Estimated by a model fitted to DFT

According to surrogate r2SCAN+rVV10, the TiTc(110)/Ti₂GaC(101̄0) interface has an interfacial work of separation of 3.19 J/m^2. At the surrogate r2SCAN+rVV10 level, the BaTi₂O₅(101̄)/orthorhombic SrZrO₃(001) interface shows an interfacial work of separation of 2.21 J/m^2. According to surrogate r2SCAN+rVV10, the LaRu₂(111)/Mg₂Sn(111) interface (remark: this method failed a lab check: work of separation) has an interfacial work of separation of 2.06 J/m^2. According to surrogate r2SCAN+rVV10, the GdGaO₃(100)/CaCN₂(011̄2) interface has an interfacial work of separation of 1.5 J/m^2. At the surrogate r2SCAN+rVV10 level, the hexagonal La(0001)/ScPtSb(110) interface (remark: this method failed a lab check: work of separation) shows an interfacial work of separation of 2.31 J/m^2. At the surrogate r2SCAN+rVV10 level, the SrGeTeO₆(112̄0)/RuAs₂(010) interface shows an interfacial work of separation of 1.68 J/m^2. At the surrogate r2SCAN+rVV10 level, the Mo₃Te₄(112̄0)/YGe(001) interface shows an interfacial work of separation of 0.99 J/m^2. According to surrogate r2SCAN+rVV10, the TlCl(100)/Cu₂ZnSnS₄(001) interface has an interfacial work of separation of 0.47 J/m^2. According to surrogate r2SCAN+rVV10, the PdSb₂(111)/Zr₃Al₃C₅(0001) interface has an interfacial work of separation of 2.6 J/m^2. At the surrogate r2SCAN+rVV10 level, the OsO₂(101)–Al(001) interface (remark: this method has passed no lab check, and failed one on pairs that react) shows an interfacial work of separation of 3.6 J/m^2. At the surrogate r2SCAN+rVV10 level, the TmTl(110)/LaZn₅(0001) interface shows an interfacial work of separation of 2.25 J/m^2. At the surrogate r2SCAN+rVV10 level, the TlI(111)/BaMg₂P₂(101̄1) interface shows an interfacial work of separation of 0.44 J/m^2. According to surrogate r2SCAN+rVV10, the RhTe(101̄0)/PrCd(100) interface has an interfacial work of separation of 2.64 J/m^2. According to surrogate r2SCAN+rVV10, the Nb₃Se₄(101̄0)/ScNiSb(110) interface (remark: this method failed a lab check: work of separation) has an interfacial work of separation of 1.28 J/m^2. At the surrogate r2SCAN+rVV10 level, the ZrTe(101̄1)/trigonal GeO₂(101̄0) interface (remark: this method failed a lab check: work of separation) shows an interfacial work of separation of 3.34 J/m^2. According to surrogate r2SCAN+rVV10, the MgWO₄(010)–Zr(0001) interface (remark: this method failed a lab check: a work of adhesion's change between two substrates) has an interfacial work of separation of 2.32 J/m^2. At the surrogate r2SCAN+rVV10 level, the Er(101̄0)/Ga(001) interface shows an interfacial work of separation of 2.82 J/m^2. According to surrogate r2SCAN+rVV10, the LuS(100)/Nb₃Au(110) interface has an interfacial work of separation of 2.46 J/m^2. At the surrogate r2SCAN+rVV10 level, the ScB₁₂(110)/CaCl₂(010) interface (remark: this method failed a lab check: work of separation) shows an interfacial work of separation of 1.01 J/m^2. At the surrogate r2SCAN+rVV10 level, the Mg(101̄0)/NaN₃(112̄0) interface (remark: this method failed a lab check: work of separation) shows an interfacial work of separation of 0.49 J/m^2. At the surrogate r2SCAN+rVV10 level, Pm-3m ThRh3(100) on F-43m TiPtGe(100) (remark: this method failed a lab check: work of separation) shows an interfacial work of separation of 4.1 J/m^2. At the surrogate r2SCAN+rVV10 level, the MgPd(110)/GaS(0001) interface (remark: this method failed a lab check: work of separation) shows an interfacial work of separation of 0.6 J/m^2. According to surrogate r2SCAN+rVV10, the Ru₅Si₃(110)/AuZn(111) interface has an interfacial work of separation of 3.07 J/m^2. According to surrogate r2SCAN+rVV10, the TiAl-ended Ti₃AlC(001)–Zn(0001) interface (remark: this method has passed no lab check, and failed one on pairs that react) has an interfacial work of separation of 2.12 J/m^2. At the surrogate r2SCAN+rVV10 level, the Ni₃Se₂(011̄2)/TiN(100) interface shows an interfacial work of separation of 0.78 J/m^2. At the surrogate r2SCAN+rVV10 level, the zinc blende-type SiC(110)–Re(0001) interface (remark: this method failed its lab check) shows an interfacial work of separation of 4 J/m^2. At the surrogate r2SCAN+rVV10 level, the CdP₂(100)/RbO(011) interface shows an interfacial work of separation of 0.41 J/m^2. According to surrogate r2SCAN+rVV10, Pm-3m MgAg(110) on Pmc21 InGaN2(100) [wurtzite (11-20)] (remark: this method failed a lab check: work of separation) has an interfacial work of separation of 2.09 J/m^2. According to surrogate r2SCAN+rVV10, Pnma HfSi(110) on Fm-3m Rh(100) has an interfacial work of separation of 5.18 J/m^2. At the surrogate r2SCAN+rVV10 level, Fm-3m NiSi2(110) on F-43m BeSe(110) (remark: this method failed a lab check: work of separation) shows an interfacial work of separation of 0.56 J/m^2. At the surrogate r2SCAN+rVV10 level, the Ta₂C(011̄1)/Ta₂GaC(0001) interface shows an interfacial work of separation of 5.25 J/m^2. At the surrogate r2SCAN+rVV10 level, the Cu(110)/Ba₃In₂O₆(001) interface (remark: this method failed a lab check: work of separation) shows an interfacial work of separation of 1.19 J/m^2.